Estimates from a network trained on simulations for possibly hypothetical materials:

[ML-r2SCAN] Ca4ZrN4 [P-43m, cubic]: electronic dielectric permittivity ε_el (r2SCAN meta-GGA) = 5.48
[ML-r2SCAN] RbZnRhF6 [Imma, orthorhombic]: average electron effective mass = 2.41 m_e